These calculated values have been blurred a little, so none is exact

When the La–In complex (LaHf–InHf) in monoclinic HfO$_{2}$ (P2$_{1}$/c) is calculated with approximate HSE (remark: the host may rearrange around In_Hf–La_Hf(+1); a lower state of In_Hf–La_Hf(+1) may be missing; the host may rearrange around In_Hf–La_Hf(0)), the (+/0) CTL above the VBM is -0.06 eV. We ran approximate HSE on the Sc–B complex (ScGa–BGa) in Ga1 N1 and found that its (+/0) CTL above the VBM is 0.49 eV.